Surrogate-model predictions for known or invented materials (not first-principles results)

We ran ML-r²SCAN on ordered BaSiAg2Te0.5Se3.5 (P63) and found that its electronic contribution to the dielectric constant from r2SCAN is 6.8.

We ran ML-r²SCAN on the (11-1) surface of LaAuRuO4 (P2/c) and found that its ionization potential is 4.6 eV.